CuZn(110) on a WSi-terminated W5Si3(110) substrate by ML-r2SCAN+rVV10 (remark: this method failed a lab check) => W_adh (upper limit 2 × metal surface energy) 3.26 J m⁻²